Rough figures, taken from calculations and perturbed at random

{"compound": "4H-SiC", "system": "substitutional B on the Si sublattice next to Ge at a Si site", "method": "approximate HSE06", "remark": "at or just beyond a band edge in HSE06", "thermodynamic +1/0 level above the valence band [eV]": -0.03}
{"compound": "wurtzite GaN", "system": "Fe on the Ga sublattice as a nearest neighbour of an empty Ga lattice site", "method": "approximate HSE06", "+1/0 charge-state transition energy above the VBM [eV]": 0.32}
{"compound": "monoclinic HfO2", "space_group": "P21/c", "system": "La_Hf substitutional defect and the C_O substitutional defect on neighbouring sites", "method": "approximate HSE06", "energy of the -1/-2 transition above the valence band top [eV]": 3.54}
{"compound": "wurtzite AlN", "system": "nearest-neighbor pair of lithium in place of one aluminum atom and a Ge_Al substitution", "method": "approximate HSE06", "binding energy, neutral complex from neutral partners [eV]": 5.21}
{"compound": "α-quartz SiO2", "system": "substitutional zirconium on the silicon sublattice beside carbon at an oxygen site", "method": "approximate HSE06", "binding energy for E_F pinned at mid-gap [eV]": -0.55}
{"compound": "α-Al2O3", "system": "N_O substitutional defect and a single Cl atom replacing O on neighbouring sites", "method": "approximate HSE06", "binding energy (positive if they attract) (between neutral defects) [eV]": 6.22}